compound  space group  system  functional  remark  result
Ti3Pt deposited on diamond(001)  -  -  ML-r²SCAN with HSE06 band edges  this method failed a lab check  electron barrier 3.70 eV
cubic Pt7Sc4Se6  Im-3m  Se_Pt + Pt_Se antisite pair, charge: 0  ML-r2SCAN meta-GGA  -  energy to exchange two nearby atoms 2.25 eV